ML-DFT-r2SCAN gives triclinic Cs6V6BI9O42 in P1, #1 a conduction-band effective mass of 14.6 m₀.

ML-DFT-r2SCAN gives trigonal Ra7Mg8HgO16 in P3121, #152 a κL (avg., isotopically pure, 300 K, r2SCAN-BTE) of 1.56 W/mK.